Crystal & Symmetry & Theory & Sunlight absorbed by an opaque piece [%] \\
\hline
Mg3RhGa & Pmmn & ML-DFT (r2SCAN) & 34.9 \\
RhSn$_2$Cu$_2$Mg$_7$K & P2/m, #10 & ML-DFT (r2SCAN) & 40.1 \\
Sn$_2$Ba$_3$N$_2$ & P2$_1$/m, #11 & ML-r2SCAN+rVV10 & 66.8 \\
AlIr$_6$Sc$_5$ & Immm, #71 & ML-DFT (r2SCAN) & 39.8 \\
Y2PtIn3 & Pmm2 & ML-DFT (r2SCAN) & 42.9 \\
In$_2$ScY$_3$ & Cmmm, #65 & ML-DFT (r2SCAN) & 45.2 \\
Ni$_3$MgY$_4$ & Pmmm, #47 & ML-DFT (r2SCAN) & 42.5 \\
ScRhPd2 & P4/mmm & ML-DFT (r2SCAN) & 40.1 \\
ZrZnMg$_2$ & P2$_1$/m, #11 & ML-DFT (r2SCAN) & 40.3 \\
Ga$_3$LaSb$_3$ & P6$_3$/m, #176 & ML-r2SCAN+rVV10 & 46.7 \\
In$_3$Sn$_4$Ge$_3$Bi$_2$Au$_{12}$ & Cmmm, #65 & ML-DFT (r2SCAN) & 20.3 \\
Pt$_9$Ti$_2$Tb & P4/mmm, #123 & ML-DFT (r2SCAN) & 40.6 \\
Ti4Mn3Cu & P4/mmm & ML-DFT (r2SCAN) & 42.6 \\
Al$_2$Pt$_2$Ni & Cmc2$_1$, #36 & ML-DFT (r2SCAN) & 39.3 \\
Mo$_3$Zn$_2$ & I4/mmm, #139 & ML-DFT (r2SCAN) & 40.4 \\
Ru$_6$Nb$_5$Ta & Immm, #71 & ML-DFT (r2SCAN) & 38.5 \\
Ag7Pd7W12 & P-4c2 & ML-DFT (r2SCAN) & 35.8 \\
PtPd3P2 & Ibam & ML-DFT (r2SCAN) & 45.6 \\
Mn$_4$WRu$_3$ & Pmmm, #47 & ML-DFT (r2SCAN) & 37.2 \\
Bi$_2$Au$_3$Mg$_8$ & Cmmm, #65 & ML-DFT (r2SCAN) & 42.5 \\
AgRuAuO4 & Imma & ML-DFT (r2SCAN) & 67.8 \\
CuBi$_3$Se$_2$ & P$\bar{3}$m1, #164 & ML-r2SCAN+rVV10 & 37.2 \\
AlCuCoPd & F$\bar{4}$3m, #216 & ML-DFT (r2SCAN) & 35.0 \\
Hf$_2$Si$_3$As & Amm2, #38 & ML-DFT (r2SCAN) & 46.0 \\
PtCr$_3$Ti$_2$ & P6$_3$/mmc, #194 & ML-DFT (r2SCAN) & 38.2 \\
PtPd$_2$Ta$_2$ & C2/m, #12 & ML-DFT (r2SCAN) & 42.3 \\
AlMg$_{11}$Sr & C2/m, #12 & ML-DFT (r2SCAN) & 18.0 \\
ordered Ba$_{0.5}$Sr$_{1.5}$Hg & P4mm, #99 & ML-DFT (r2SCAN) & 35.7 \\
Zn$_5$Al$_2$Ba$_6$ & Pmm2, #25 & ML-DFT (r2SCAN) & 44.2 \\
Sc3MgCu2 & P4/mmm & ML-DFT (r2SCAN) & 39.9 \\
Ga$_4$Pd$_5$V & P4/mmm, #123 & ML-DFT (r2SCAN) & 36.6 \\
AlPtCoZr & F$\bar{4}$3m, #216 & ML-DFT (r2SCAN) & 52.0 \\